README: all listed values are machine-learned estimates of what the stated method would give and should not be cited as calculations or measurements. Some random noise has been added.

Method: ML-estimated HSE06; property: pairing energy (isolated neutral defects minus neutral pair, positive if bound); structure: the first-neighbour pair formed by one C atom in place of a host Si atom and the Sc interstitial in SiGe; value: 0.9 eV.
With ML-estimated HSE06, the neutral binding energy (referenced to the two isolated neutral defects, positive if pairing is favoured) for silicon with a substitutional Co atom sitting right next to the Li_Si substitutional defect is about 1.7 eV.
Entry for Mn on a host lattice site with the Ru_Ge substitutional defect as its nearest neighbour in Ge (Fd-3m) (remark: all defects neutral): ML-estimated HSE06 defect-defect binding energy = 1.3 eV.
The ML-estimated HSE06 functional places the pair binding energy for Ni substituting for Si and the C_i defect in adjacent positions in the Si lattice (remark: all defects neutral) at 2.7 eV.
For the 1NN complex of Nb at a site normally held by Ge with the Cl_i defect in Ge (Fd-3m), ML-estimated HSE06 gives the pair stabilization energy (energy saved by combining two neutral defects into a neutral complex) as 2.2 eV.
Turning to the first-neighbour pair formed by substitutional Sc on the Si site and one Pd atom in an interstitial position in SiGe (F-43m), the ML-estimated HSE06 defect binding energy (pair and separate parts all uncharged, positive means bound) amounts to 2.2 eV.
For an interstitial Hf atom directly beside the Mn-on-Ge substitution in SiGe, ML-estimated HSE06 gives the pair dissociation energy (energy needed to split the neutral pair into isolated neutral defects) as 3.0 eV.
The binding energy (cost of moving the two defects far apart, all species neutral) obtained with ML-estimated HSE06 for the 1NN complex of S occupying one Ge site with Mo on the Ge sublattice in Ge is about 2.2 eV.
The ML-estimated HSE06 data give the pair binding energy (energy of the isolated neutral defects minus that of the neutral pair) for the nearest-neighbour configuration of Cl on the Si sublattice and a single Li atom replacing Si in Si (Fd-3m) as 3.4 eV.
For La occupying one Si site with Br substituting for Ge as its nearest neighbour in SiGe, ordered as zinc blende (the real alloy is random), the pair stabilization energy (energy saved by combining two neutral defects into a neutral complex) expected from ML-estimated HSE06 is about 3.8 eV.
In this work, the incremental interstitial binding energy for S at an interstitial site held at the vacancy-centred Ga3V cluster in Ge (remark: all defects neutral) at the ML-estimated HSE06 level is 5.2 eV.
Question: For a single Be atom replacing Ge next to substitutional Sb in germanium, what is the association energy (energy released on pairing, with all species neutral) in ML-estimated HSE06? Answer: about 1.4 eV.
If you need the neutral-state binding energy for a single Bi atom replacing Si and an extra Li atom between lattice sites on neighbouring sites in SiGe, ordered as zinc blende (the real alloy is random), ML-estimated HSE06 gives 0.2 eV.
What does ML-estimated HSE06 give for the interstitial trapping energy of a dopant-vacancy complex of composition S3V in silicon after capturing Zn at an interstitial site (remark: all defects neutral)? 2.44 eV.
If ML-estimated HSE06 is used for a vacancy with three Al on neighbouring lattice sites in Ge with S at an interstitial site attached, the resulting attachment energy (one extra neutral interstitial joining a neutral cluster, positive if bound) is 5.7 eV.
